# Predictions of a model fitted to DFT for materials that may not exist (not calculations)

According to ML-r²SCAN+rVV10, amorphous Al60La31Nb9 oxide (remark: a learned potential made the glass) has a Young's modulus of 104 GPa.
At the ML-r²SCAN+rVV10 level, a-Si0.23B0.77:H (26 at.% H, 2.448 g/cm3) (remark: a learned potential made the glass) shows a Young's modulus of 240 GPa.
According to ML-r²SCAN, W–Ta–B metallic glass (50 at.% W, 12 at.% Ta and 38 at.% B) (remark: a learned potential made the glass; the modulus is about 15% above a fully relaxed glass's) has a Young's modulus of 299 GPa.
At the ML-r²SCAN+rVV10 level, a-BNaTiOx (B:Na:Ti = 58:31:11) (remark: a learned potential made the glass) shows a Young's modulus of 41.7 GPa.
According to ML-r²SCAN+rVV10, a-B0.574C0.426:H (46 at.% H, 1.384 g/cm3) (remark: a learned potential made the glass) has a Young's modulus of 52.0 GPa.
At the ML-r²SCAN+rVV10 level, amorphous Si46Ir35La19 oxide (remark: a learned potential made the glass) shows a Young's modulus of 71 GPa.
At the ML-r²SCAN+rVV10 level, amorphous Y84Si11Mg5 oxide (remark: a learned potential made the glass) shows a Young's modulus of 110 GPa.
According to ML-r²SCAN+rVV10, a-GaSiOx (Ga:Si = 73:27) (remark: a learned potential made the glass) has a Young's modulus of 90 GPa.
According to ML-r²SCAN+rVV10, amorphous As5Te76P11Se8 (remark: a learned potential made the glass) has a Young's modulus of 19.2 GPa.
At the ML-r²SCAN+rVV10 level, a-HfZnOx (Hf:Zn = 68:32) (remark: a learned potential made the glass) shows a Young's modulus of 133 GPa.
According to ML-r²SCAN+rVV10, a-ZrMgSiTaOx (Zr:Mg:Si:Ta = 70:14:11:5) (remark: a learned potential made the glass) has a Young's modulus of 128 GPa.
At the ML-r²SCAN+rVV10 level, a-GeHfMgOx (Ge:Hf:Mg = 47:39:14) (remark: a learned potential made the glass) shows a Young's modulus of 102 GPa.
According to ML-r²SCAN, Zr–Cu–P metallic glass (71 at.% Zr, 11 at.% Cu and 18 at.% P) (remark: a learned potential made the glass; the modulus is about 15% above a fully relaxed glass's) has a Young's modulus of 101 GPa.
According to ML-r²SCAN+rVV10, amorphous Zr54P29Ba9Al8 oxynitride with 28% N (remark: a learned potential made the glass) has a Young's modulus of 107 GPa.
At the ML-r²SCAN+rVV10 level, amorphous Ge37P5Sb40Te18 (remark: a learned potential made the glass) shows a Young's modulus of 38.0 GPa.
At the ML-r²SCAN+rVV10 level, a-In–As–Te–Se (29 at.% In, 16 at.% As, 36 at.% Te and 19 at.% Se) (remark: a learned potential made the glass) shows a Young's modulus of 26.4 GPa.
At the ML-r²SCAN+rVV10 level, a-W-Al-O-N (cation ratio W:Al = 56:44, N/(N+O) = 0.79) (remark: a learned potential made the glass) shows a Young's modulus of 161 GPa.
At the ML-r²SCAN+rVV10 level, a-ZrBiOx (Zr:Bi = 72:28) (remark: a learned potential made the glass) shows a Young's modulus of 103 GPa.
At the ML-r²SCAN+rVV10 level, a-Al–Sb–Te (14 at.% Al, 26 at.% Sb and 60 at.% Te) (remark: a learned potential made the glass) shows a Young's modulus of 22.0 GPa.
At the ML-r²SCAN+rVV10 level, amorphous Ti13Te73Se14 (remark: a learned potential made the glass) shows a Young's modulus of 21.2 GPa.
According to ML-r²SCAN+rVV10, a-SiAlBPOx (Si:Al:B:P = 69:13:13:5) (remark: a learned potential made the glass) has a Young's modulus of 62 GPa.
According to ML-r²SCAN+rVV10, a-ZnGaWOx (Zn:Ga:W = 69:27:4) (remark: a learned potential made the glass) has a Young's modulus of 91 GPa.
According to ML-r²SCAN+rVV10, a-Zr–Si–H (15 at.% Zr, 81 at.% Si and 4 at.% H, 2.420 g/cm3) (remark: a learned potential made the glass) has a Young's modulus of 118 GPa.
At the ML-r²SCAN+rVV10 level, a-Ag–Te–Se (5 at.% Ag, 47 at.% Te and 48 at.% Se) (remark: a learned potential made the glass) shows a Young's modulus of 19.4 GPa.
According to ML-r²SCAN+rVV10, a-MgTiOx (Mg:Ti = 74:26) (remark: a learned potential made the glass) has a Young's modulus of 123 GPa.
According to ML-r²SCAN+rVV10, a-In–As–Te–Se (24 at.% In, 5 at.% As, 19 at.% Te and 52 at.% Se) (remark: a learned potential made the glass) has a Young's modulus of 25.3 GPa.
At the ML-r²SCAN+rVV10 level, a-ZnSiLaOx (Zn:Si:La = 38:35:27) (remark: a learned potential made the glass) shows a Young's modulus of 79 GPa.
According to ML-r²SCAN+rVV10, a-ZnGaHfOx (Zn:Ga:Hf = 46:36:18) (remark: a learned potential made the glass) has a Young's modulus of 106 GPa.
According to ML-r²SCAN+rVV10, amorphous Si73Cu27 oxide (remark: a learned potential made the glass) has a Young's modulus of 61 GPa.
At the ML-r²SCAN level, Ni–Sc metallic glass (84 at.% Ni and 16 at.% Sc) (remark: a learned potential made the glass; the modulus is about 15% above a fully relaxed glass's) shows a Young's modulus of 114 GPa.
At the ML-r²SCAN+rVV10 level, a-ZrYHfOx (Zr:Y:Hf = 64:20:16) (remark: a learned potential made the glass) shows a Young's modulus of 137 GPa.
At the ML-r²SCAN level, Fe–Co–B metallic glass (51 at.% Fe, 20 at.% Co and 29 at.% B) (remark: a learned potential made the glass; the modulus is about 15% above a fully relaxed glass's) shows a Young's modulus of 199 GPa.